Neural-network predictions for possibly hypothetical materials (not calculations).

Compound  Space group  Method  Remark  Highest zone-center phonon frequency [cm-1]
ZrS2Se6  R3  ML-r2SCAN+rVV10  without LO-TO splitting  412
O4TaTl  P2_1/c  ML-DFT (r2SCAN)  without LO-TO splitting  832
O4SbY  Cmmm  ML-DFT (r2SCAN)  without LO-TO splitting  749
Gd2O5Sn  P6_3mc  ML-r2SCAN+U  without LO-TO splitting  702
Cu2In2MgS5  Cm  ML-DFT (r2SCAN)  without LO-TO splitting  374
Ca2Hf2O12Sr3Zn3  C222  ML-r2SCAN+U  without LO-TO splitting  733
CaCl6Pt  P-31c  ML-DFT (r2SCAN)  without LO-TO splitting  361
Cr3F27Mo3Tl2V  P1  ML-PBEsol+U  without LO-TO splitting  692
Ca3Pd  Cmcm  ML-DFT (r2SCAN)  without LO-TO splitting  200
Ca2P2Sr  P-3m1  ML-r2SCAN+rVV10  without LO-TO splitting  269
GeW  Cmcm  ML-DFT (r2SCAN)  without LO-TO splitting  278
Ca3Ti29Ni5Pd2  Amm2  ML-DFT (r2SCAN)  without LO-TO splitting  330
Cs4F9NaO3SnW  Pm  ML-DFT (r2SCAN)  without LO-TO splitting  914
B4Zr5  Pmmm  ML-DFT (r2SCAN)  without LO-TO splitting  656
AcCFN2  Cmcm  ML-DFT (r2SCAN)  without LO-TO splitting  2100
As7BaCu9S2Se7Si7  P1  ML-r2SCANh  without LO-TO splitting  481